Estimates, from a fitted model

The room-temperature ML-estimated Poisson's ratio of Ti<sub>3</sub>Si<sub>0.55</sub>Ge<sub>0.45</sub>C<sub>2</sub> is 0.20.
Slide 4: Rb2Ba2(SO4)3 at a glance
ML-estimated optical refractive index: 1.61